These calculated values have been blurred a little, so none is exact.

For a system consisting of Sb_Ge or Sb_Si at the Ge/Si(111) interface (sheet concentration of 1.95×10¹⁴ atoms/cm²), the approximate r2SCAN meta-GGA energy relative to the main interface site (in place of Si, in the sixth atomic layer of Si) is about 0.0 eV.
For C substituting for N at the In0.25Ga0.75N/GaN(0001) heterointerface (sheet concentration of 2.85×10¹⁴ atoms/cm²), we find the approximate HSE06 hybrid DFT energy relative to the main interface site (in place of N, in the first atomic layer of In0.25Ga0.75N) to be 0.0 eV.
Question: For N incorporated on Ge or Si sites at the boundary between the Si0.75Ge0.25 layer and the underlying Si(110) (sheet concentration of 1.19×10¹⁴ atoms/cm²) (remark: another sort of site lies lower; the alloy is an ordered stand-in), what is the energy relative to the main interface site (in place of Ge, in the interior of Si0.75Ge0.25) in approximate HSE06 hybrid DFT? Answer: -0.04 eV.
Based on approximate HSE06 hybrid DFT, the energy relative to the main interface site (in place of Si, in the interior of Si) for In incorporated on Ge or Si sites at the boundary between the Si0.75Ge0.25 layer and the underlying Si(110) (sheet concentration of 1.19×10¹⁴ atoms/cm²) (remark: the alloy is an ordered stand-in) is estimated at 0.13 eV.
This section concerns substitutional Te on Ge or Si sites at the Si0.5Ge0.5/Ge(001) interface (sheet concentration of 1.55×10¹⁴ atoms/cm²) (remark: the alloy is an ordered stand-in), whose energy relative to the main interface site (in place of Ge, in the second atomic layer of Si0.5Ge0.5) in approximate r2SCAN meta-GGA is 0.06 eV.
In approximate HSE06 hybrid DFT, the energy relative to the main interface site (in place of Ga, in the interior of In0.25Ga0.75N) associated with Zn replacing Ga or In at the interface of In0.25Ga0.75N grown on GaN(0001) (sheet concentration of 2.85×10¹⁴ atoms/cm²) is about 0.0 eV.
For C substituting for As at the Al0.5Ga0.5As/GaAs(001) heterointerface (sheet concentration of 1.56×10¹⁴ atoms/cm²), the energy relative to the main interface site (in place of As, in the seventh atomic layer of GaAs) expected from approximate r2SCAN meta-GGA is about 0.26 eV.
If approximate r2SCAN meta-GGA is used for Zn_Ge or Zn_Si at the Ge/Si(110) interface (sheet concentration of 1.59×10¹⁴ atoms/cm²), the resulting energy relative to the main interface site (in place of Si, in the interior of Si) is about 0.8 eV.
Result for Sc replacing Al or Ga at the interface of Al0.5Ga0.5As grown on GaAs(001) (sheet concentration of 1.56×10¹⁴ atoms/cm²), approximate HSE06 hybrid DFT level, energy relative to the main interface site (in place of Ga, in the first atomic layer of Al0.5Ga0.5As): 0.0 eV.
The approximate HSE06 hybrid DFT number for the energy relative to the main interface site (in place of Ge, in the interior of Si0.5Ge0.5) of Sn incorporated on Ge or Si sites at the boundary between the Si0.5Ge0.5 layer and the underlying Si(111) (sheet concentration of 1.95×10¹⁴ atoms/cm²) (remark: the alloy is an ordered stand-in) is 0.1 eV.
For Pb_Ge or Pb_Si at the Ge/Si(110) interface (sheet concentration of 1.59×10¹⁴ atoms/cm²), the approximate r2SCAN meta-GGA energy relative to the main interface site (in place of Si, in the second atomic layer of Si) is about 0.05 eV.
